Estimated by a model fitted to DFT

Compound; Method; Remark; Work of separation [J m-2]
Ba2ZnAs2 (010) on top of OsSi (100); surrogate r2SCAN+rVV10; -; 2.27
PdCu3 (100) on top of Tb (0001); surrogate r2SCAN+rVV10; -; 3.57
Pm-3m K3AuO(110) on I41/a SrMoO4(001); surrogate r2SCAN+rVV10; -; 0.35
CuAu3 (100) on top of ScVO4 (101); surrogate r2SCAN+rVV10; this method failed a lab check: work of separation; 0.94
Ir3Si (001) on top of ThN (100); surrogate r2SCAN+rVV10; -; 3.92
ZrSiS (001) on top of NbIr3 (100); surrogate r2SCAN+rVV10; -; 2.5
BaNb4O6 (100) on top of SrSnO3 (010); surrogate r2SCAN+rVV10; this method failed a lab check: work of separation; 2.74
Im-3m Ta(110) on P-4m2 AlInP2(112) [zincblende (110)]; surrogate r2SCAN+rVV10; this method failed a lab check: work of separation; 2.79
Pb (100) on top of Mo2GaC (0001); surrogate r2SCAN+rVV10; -; 2.75
Sr3P2O8 (0001) on top of SrSb2O6 (11-20); surrogate r2SCAN+rVV10; -; 0.85
ZnRh2O4 (100) on top of NdOBr (001); surrogate r2SCAN+rVV10; -; 1.14
Ni3Sn4 (001) on top of hexagonal NbN (10-10); surrogate r2SCAN+rVV10; -; 1.95
Au(001) on AlF3(11−20) (rhombohedral trifluoride structure); surrogate r2SCAN+rVV10; this method failed a lab check: a work of adhesion's change between two substrates; 0.29
Te2O5 (001) on top of ZnF2 (101); surrogate r2SCAN+rVV10; -; 0.96
NbPd3 (001) on top of NbIr3 (100); surrogate r2SCAN+rVV10; -; 6.95
TiO2 (110) (P42/mnm) on top of InGaSb2 (100) [zincblende (110)]; surrogate r2SCAN+rVV10; -; 0.65